These calculated values have been blurred a little, so none is exact

formula, space group, case, functional, "binding energy of the complex (neutral defects, energy released on pairing) [eV]"
4H-SiC, P63mc, F on C's site next to Ti on Si's site, approximate HSE06 hybrid DFT, 1.76